A fitted model's guesses for possibly hypothetical materials:

[ML-r2SCAN+rVV10] HfNi₂Te₃ (2L) (remark: this method failed a lab check): reversible work of separation per unit interface area = 0.36 J/m²
[ML-r2SCAN] Ca₂Hf₃Pt₂ in C2/m: ω_p = 2.5 eV
[ML-r2SCAN with HSE06's shift] amorphous Hf61Mg35Al4 oxynitride with 48% N (remark: a learned potential made the glass; this method failed a lab check): predicted E_Tauc = 3.4 eV
[ML-r2SCAN] BaSiP₂ in C2/c: Tr(κ_L)/3 of the isotopically pure material at 300 K (BTE, r2SCAN functional) = 1.3 W/(m·K)
[ML-r2SCAN] AlCu3S3 in R-3, neutral Cu vacancy, Cu-rich: formation energy E_f = -0.2 eV
[ML-r2SCAN] crystalline Nb₃ZrN₄ on top of ZrO₂, interfacial oxygen 7 nm⁻² (remark: a learned potential made the glass): work of adhesion W_ad for rigid separation = 4.5 J/m²
[ML-r2SCAN] Y₆C₅ in C2/m, (131) surface: surface formation energy = 1.0 J/m²
[ML-r2SCAN] Ga₈SiO₁₄ in P6mm, (101̄0) surface: valence band maximum below the vacuum level = 7.1 eV
[ML-r2SCAN+rVV10 with HSE06 band edges] Pd(001) on Li-terminated LiAlO₂(101): Schottky barrier Φ_n = 3.2 eV
[ML-r2SCAN+rVV10] a-Ba₃₈S₆₂ (remark: a learned potential made the glass): E_form = -1.7 eV/atom
[ML-r2SCAN] amorphous SiO₂/HfO₂ interface modified by a layer of gallium oxide (remark: a learned potential made the glass; this method failed a lab check; the HfO2 is largely crystalline): V_t shift = 0.13 V
[ML-HSE06 with spin–orbit coupling] In₀.₁₈₇₅Al₀.₇₅Ga₀.₀₆₂₅N/In₀.₁₈₇₅Al₀.₅Ga₀.₃₁₂₅N interface, pseudomorphic on GaN(0001) (remark: this method failed a lab check): valence band step from In₀.₁₈₇₅Al₀.₅Ga₀.₃₁₂₅N to In₀.₁₈₇₅Al₀.₇₅Ga₀.₀₆₂₅N = -0.2 eV
[ML-r2SCAN+rVV10] RbHoSe₂(101̄4) with an InBr(010) overlayer (remark: this method failed a lab check): work of separation (WoS) = 0.4 J/m²
[ML-r2SCAN] P impurity in Pd at T = 600 K: Gibbs energy of GB segregation = -1.3 eV
[ML-r2SCAN+rVV10] rhombohedral Al₂O₃(011̄2) with a SnS(100) overlayer (remark: this method failed a lab check): work of separation (WoS) = 0.5 J/m²
[ML-r2SCAN] Cu₃Ru₂RhGa₃ in P6̄2m: predicted bandgap energy = 0.0 eV